Estimates for ideal, clean interfaces

Calculations on P213 RhSi(100)/P63/mmc Er(10-11) with ML-r2SCAN+rVV10 yield an ideal work of separation of 3.6 J m⁻².
With ML-r2SCAN+rVV10, we obtain for P63/mmc Ti2AlC(0001) on P63/mmc YSF(10-10) (remark: this method failed a lab check: work of separation) an ideal work of separation of 1.73 J m⁻².
With ML-r2SCAN+rVV10, we obtain for Fm-3m Rh(111)/I4/mmm Na4OI2(001) (remark: this method failed a lab check: work of separation) an ideal work of separation of 0.71 J m⁻².
With ML-r2SCAN+rVV10, we obtain for I41/a SrMoO4(001)/P-4m2 AlInAs2(001) [zincblende (100)] an ideal work of separation of 0.41 J m⁻².
With ML-r2SCAN+rVV10, we obtain for Pmn21 TaIrTe4(001)/Fd-3m Bi2Ru2O7(111) an ideal work of separation of 0.75 J m⁻².
Calculations on Pm-3m YB6(110)/F-43m GaAs(110) with ML-r2SCAN+rVV10 (remark: this method failed a lab check: work of separation) yield an ideal work of separation of 1.6 J m⁻².
Calculations on Pm-3m TmAu(110)/I-42m Cu2ZnSiTe4(110) with ML-r2SCAN+rVV10 (remark: this method failed a lab check: work of separation) yield an ideal work of separation of 1.58 J m⁻².
With ML-r2SCAN+rVV10, we obtain for Im-3m Ir3Ge7(110)/P63/mmc AuSn(0001) an ideal work of separation of 2.08 J m⁻².
Calculations on P63/mmc VP(10-10)/C2/m In2Si2O7(110) with ML-r2SCAN+rVV10 (remark: this method failed a lab check: work of separation) yield an ideal work of separation of 1.04 J m⁻².
With ML-r2SCAN+rVV10, we obtain for Fm-3m InTe(110) on P21/m ZrSe3(001) (remark: this method failed a lab check: work of separation) an ideal work of separation of 0.34 J m⁻².
With ML-r2SCAN+rVV10, we obtain for I-42m Cu2CdGeSe4(001)/Cmcm Sr3Sn2O7(100) an ideal work of separation of 0.71 J m⁻².
Calculations on Pm-3n Mo3Ge(100)/P63/mmc Co(10-10) with ML-r2SCAN+rVV10 yield an ideal work of separation of 4.1 J m⁻².